Estimated by a model fitted to DFT

Compound; System; Theory; Complex binding energy, Ni_Hf(-2) + Se_O(0) → Ni_Hf–Se_O(-2) [eV]
baddeleyite-type HfO2; single Se atom replacing O immediately neighbouring Ni substituting for Hf; ML-HSE06; 1.19